crystal & space group & method & interband ε2 (1 eV) \\
\hline
Al6CaPd & P4/mmm, #123 & ML-DFT-r2SCAN & 27.5 \\
InS2U & P63/mmc, #194 & ML-r2SCAN+rVV10 & 13.1 \\
GaInPd4Ti2 & R-3m, #166 & ML-DFT-r2SCAN & 29.1 \\
Hf2Ru3Sn & P4/mmm, #123 & ML-DFT-r2SCAN & 21.6 \\
AgTa4Ga5 & P4/mmm & ML-DFT-r2SCAN & 36.6 \\
Mn6Rh9Ru2Sc10Zn3 & P4/mmm, #123 & ML-DFT-r2SCAN & 40.8 \\
Ag6AsBa3OZn3 & P4/m, #83 & ML-DFT-r2SCAN & 22.9 \\
AlMo2V3 & P4/mmm, #123 & ML-DFT-r2SCAN & 55.4 \\